Neural-network predictions for possibly hypothetical materials (not first-principles results)

Formula & Theory & Remark & Band offset VBM(first layer) − VBM(second layer) [eV] \\
\hline
BiGaO3/LaGaO3 on SrGeO3(001) & an ML model of a dielectric-dependent hybrid + spin-orbit coupling & this method failed a lab check & 1.18 \\